Surrogate-model predictions

formula, space group, case, functional, result
α-Al2O3, -, nearest-neighbor Mg(Al)–Sn(Al) pair, ML-predicted HSE06 hybrid DFT, pair binding energy for (Mg(Al)–Sn(Al))^0 from Mg(Al)^1- + Sn(Al)^1+ (positive = bound) 0.57 eV
monoclinic HfO2, P21/c, As on O's site next to La on Hf's site, estimated HSE06 hybrid DFT, pair binding energy for (As(O)–La(Hf))^2- from As(O)^1- + La(Hf)^1- (positive = bound) -0.03 eV
2H-AlN, -, nearest-neighbor Be(Al)–Si(N) pair, estimated HSE06 hybrid DFT, pair binding energy for (Be(Al)–Si(N))^2- from Be(Al)^1- + Si(N)^1- (positive = bound) -0.17 eV
α-GaN, -, nearest-neighbor Te(N)–V(N) pair, estimated HSE06 hybrid DFT, pair binding energy for (Te(N)–V(N))^3+ from Te(N)^1+ + V(N)^2+ (positive = bound) -0.06 eV
diamond cubic Si, -, nearest-neighbor V(Si)–Ni(i) pair, ML-estimated HSE06 hybrid DFT, pair binding energy for (V(Si)–Ni(i))^1- from V(Si)^1- + Ni(i)^0 (positive = bound) 1.48 eV
HfSiO4, #141, nearest-neighbor Al(Si)–Lu(Hf) pair, ML-predicted HSE06 hybrid DFT, pair binding energy for neutral defects (positive = bound) 0.38 eV
4H-SiC, #186, nearest-neighbor Te(Si)–Ni(i) pair, ML-estimated HSE06 hybrid DFT, pair binding energy for EF = Ev + Eg/2 (positive = bound) 0.18 eV
ordered Hf0.5Zr0.5O2, #7, "nearest-neighbor As(O)–In(Hf) pair, alloy in an ordered configuration", estimated HSE06 hybrid DFT, pair binding energy for EF = Ev + Eg/2 (positive = bound) 0.14 eV